{"compound": "GaP2", "space_group": "C2/c, No. 15", "system": "migration of the P vacancy, path: the easiest", "method": "ML-HSE06 on a learned potential's paths", "migration barrier [eV]": 0.88}
{"compound": "GdRhGa3", "space_group": "I4mm, No. 107", "system": "migration of the Ga vacancy, path: the easiest", "method": "ML-r2SCAN on a learned potential's paths", "migration barrier [eV]": 0.48}
{"compound": "MgP4", "space_group": "P41212, No. 92", "system": "migration of the P vacancy, ion charge: 3, path: the easiest", "method": "ML-HSE06 on a learned potential's paths", "migration barrier [eV]": 0.80}
{"compound": "Al5C3N", "space_group": "P63mc, No. 186", "system": "diffusion of interstitial Al, ion charge: 3, path: the easiest", "method": "ML-HSE06 on a learned potential's paths", "migration barrier [eV]": 0.75}